* CuSbO3F in P-1, at 300 K: ML-r2SCAN lattice contribution to thermal conductivity in the isotopically pure limit 8.3 W/(m K)